# A fitted model's guesses for materials that may not exist

compound	space group	system	method	result
NiAuY<sub>2</sub>	P-3m1, #164	-	ML-DFT-r2SCAN	density 8.27 g/cm^3
ZrCuGa<sub>5</sub>	P4/mmm, #123	-	ML-DFT-r2SCAN	interband contribution to ε<sub>2</sub> at 2 eV 24.2
R-3m SrSn2As2(0001) on R-3m MgCN2(01-12)	-	-	ML-r2SCAN+rVV10	shortest interatomic distance across the interface 3.26 Å
BaCa<sub>6</sub>In<sub>2</sub>CuAg<sub>4</sub>	R-3m, #166	-	ML-DFT-r2SCAN	dip reflectance 45.5 %
Pd<sub>2</sub>ZrS<sub>6</sub>	P-31m, #162	-	ML-r2SCAN+SOC	spin-splitting coefficient α for conduction electrons 0.0000 eV Å
TiCr2Sn4	C2/m	-	ML-DFT-r2SCAN	ρλ along the worst axis 56 ×10⁻¹⁶ Ω m²
K<sub>2</sub>SnGeSb<sub>2</sub>	Pna2<sub>1</sub>, #33	-	ML-r2SCAN+rVV10	hole effective mass along the c axis 0.34 m0
Zn<sub>3</sub>ScP<sub>3</sub>	Pnma, #62	evaluated at temperature T = 300 K	ML-r2SCAN+rVV10	lattice contribution to the thermal conductivity 2.55 W/(m K)
K<sub>2</sub>Ga<sub>2</sub>O(BO<sub>3</sub>)<sub>2</sub>	P-31c, #163	-	ML-r2SCAN shifted to the HSE06 gap	ideal solar cell efficiency for a 0.5 μm thick absorber with direct absorption only 0.0 %
Cs<sub>3</sub>NaPt<sub>2</sub>O<sub>6</sub>	C2/m, #12	-	ML-DFT-r2SCAN	gap to the next-higher conduction band 0.07 eV
CsRbGe<sub>3</sub>Te<sub>4</sub>	P-6m2, #187	-	ML-r2SCAN+rVV10 shifted to the HSE06 gap	absorption threshold for vertical transitions at α = 1 μm⁻¹ 1.46 eV
Sc4BiAs2Se	P2/m	-	ML-r2SCAN+rVV10	12 component of the elastic stiffness tensor in Voigt notation 42 GPa